Estimated by a model fitted to DFT

We ran ML-estimated r2SCAN+rVV10 on Ga(010) on Al-ended V2AlC(0001) (211 MAX structure) (remark: this method has passed no lab check, and failed one on pairs that react) and found that its separation work is 2.07 J m⁻².
When Pm-3m PdCu3(100) on Pm-3m SrZrO3(100) is calculated with ML-estimated r2SCAN+rVV10 (remark: this method failed a lab check: work of separation), the ideal work of separation (W_sep) is 1.5 J m⁻².
When Zr2Ni(110) grown on TiC(100) is calculated with ML-estimated r2SCAN+rVV10, the ideal work of separation (W_sep) is 3.18 J m⁻².
We ran ML-estimated r2SCAN+rVV10 on BaNb7O9(001) grown on SrHfO3(010) (remark: this method failed a lab check: work of separation) and found that its ideal work of separation (W_sep) is 2.65 J m⁻².
We ran ML-estimated r2SCAN+rVV10 on Nb2AlC(0001) grown on MoB(001) and found that its ideal work of separation (W_sep) is 5.7 J m⁻².
We ran ML-estimated r2SCAN+rVV10 on Ag2BaSnSe4(001) grown on BaSe3(001) and found that its ideal work of separation (W_sep) is 0.65 J m⁻².
We ran ML-estimated r2SCAN+rVV10 on Ce(001)/rutile-structured SiO2(110) (remark: this method failed a lab check: a work of adhesion's change between two substrates) and found that its separation work is 1.89 J m⁻².
We ran ML-estimated r2SCAN+rVV10 on MgB2(10-11) grown on PdS(001) (remark: this method failed a lab check: work of separation) and found that its ideal work of separation (W_sep) is 2.25 J m⁻².
We ran ML-estimated r2SCAN+rVV10 on R-3m BaSiF6(10-10) on Fm-3m MnS(100) and found that its ideal work of separation (W_sep) is 0.44 J m⁻².
We ran ML-estimated r2SCAN+rVV10 on Pnma PdGe(101) on Pnma PtSi(101) and found that its ideal work of separation (W_sep) is 3.16 J m⁻².
We ran ML-estimated r2SCAN+rVV10 on Pt2B(10-10) grown on CsS(010) (remark: this method failed a lab check: work of separation) and found that its ideal work of separation (W_sep) is 0.91 J m⁻².
We ran ML-estimated r2SCAN+rVV10 on P63/mmc NiSb(10-11) on P42/ncm AuBr(001) (remark: this method failed a lab check: work of separation) and found that its ideal work of separation (W_sep) is 0.69 J m⁻².
We ran ML-estimated r2SCAN+rVV10 on P6/mmm ScB2(10-11) on Pmn21 Cu2CdSiS4(010) (remark: this method failed a lab check: work of separation) and found that its ideal work of separation (W_sep) is 1.44 J m⁻².
When Be(0001)/C49-structured TiSi2(111) is calculated with ML-estimated r2SCAN+rVV10 (remark: this method has passed no lab check, and failed one on pairs that react), the separation work is 2.09 J m⁻².
We ran ML-estimated r2SCAN+rVV10 on P4/mmm CoPt(100) on Fm-3m CaF2(111) (remark: this method failed a lab check: work of separation) and found that its ideal work of separation (W_sep) is 0.64 J m⁻².
We ran ML-estimated r2SCAN+rVV10 on AgInS2(110) grown on InSe(0001) (P6_3/mmc) and found that its ideal work of separation (W_sep) is 0.22 J m⁻².
We ran ML-estimated r2SCAN+rVV10 on P21/m Ir4Si5(001) on P63/mmc Ti2AlC(0001) and found that its ideal work of separation (W_sep) is 4.62 J m⁻².
We ran ML-estimated r2SCAN+rVV10 on LaNi2(111) grown on NaI(100) (remark: this method failed a lab check: work of separation) and found that its ideal work of separation (W_sep) is 0.51 J m⁻².
When BeS(100) grown on ScBO3(10-14) is calculated with ML-estimated r2SCAN+rVV10, the ideal work of separation (W_sep) is 1.09 J m⁻².
When MnAl(001) grown on Si3Ge(110) [diamond structure (100)] is calculated with ML-estimated r2SCAN+rVV10 (remark: this method failed a lab check: work of separation), the ideal work of separation (W_sep) is 3.2 J m⁻².
We ran ML-estimated r2SCAN+rVV10 on Cmcm VB(010) on Fm-3m AgBr(100) (remark: this method failed a lab check: work of separation) and found that its ideal work of separation (W_sep) is 1.64 J m⁻².
We ran ML-estimated r2SCAN+rVV10 on Pm-3m NdB6(111) on R-3c CaCO3(0001) (remark: this method failed a lab check: work of separation) and found that its ideal work of separation (W_sep) is 0.69 J m⁻².
We ran ML-estimated r2SCAN+rVV10 on Zr3Te(110) grown on Ba2MgWO6(110) (remark: this method failed a lab check: work of separation) and found that its ideal work of separation (W_sep) is 2.33 J m⁻².
We ran ML-estimated r2SCAN+rVV10 on RbLaO2(10-14) grown on NaH(100) and found that its ideal work of separation (W_sep) is 0.36 J m⁻².
We ran ML-estimated r2SCAN+rVV10 on Mo2N(101) grown on cubic GeTe(110) (remark: this method failed a lab check: work of separation) and found that its ideal work of separation (W_sep) is 2.7 J m⁻².
When Zr(0001)/HfN(001) is calculated with ML-estimated r2SCAN+rVV10 (remark: this method has passed no lab check, and failed one on pairs that react), the separation work is 3.38 J m⁻².
When PtIn2(110) grown on ZrSi(001) is calculated with ML-estimated r2SCAN+rVV10, the ideal work of separation (W_sep) is 2.18 J m⁻².
We ran ML-estimated r2SCAN+rVV10 on Zr3GeO8(001) grown on TlAlF4(001) and found that its ideal work of separation (W_sep) is 0.38 J m⁻².
We ran ML-estimated r2SCAN+rVV10 on Pm-3m MgAg(100) on Pnnm PtGe2(110) and found that its ideal work of separation (W_sep) is 1.83 J m⁻².
We ran ML-estimated r2SCAN+rVV10 on Pd(100) grown on Si(111) (remark: this method failed a lab check: work of separation) and found that its ideal work of separation (W_sep) is 4.07 J m⁻².
We ran ML-estimated r2SCAN+rVV10 on P4/mmm MnIr(110) on I-42d CuInS2(110) (remark: this method failed a lab check: work of separation) and found that its ideal work of separation (W_sep) is 2.18 J m⁻².
We ran ML-estimated r2SCAN+rVV10 on Si3Ge(110) [diamond structure (100)] grown on KMgH3(100) and found that its ideal work of separation (W_sep) is 1.28 J m⁻².